Output of a DFT surrogate for real and hypothetical materials (not simulated directly):

* a-SbSeS (atomic ratio Sb:Se:S = 20:47:33): ML-r²SCAN+D3 (remark: a learned potential made the glass) formation energy -0.02 eV atom⁻¹
* Sc4Ni5Se4O23 (P1): ML-r²SCAN+U formation energy per atom -1.79 eV atom⁻¹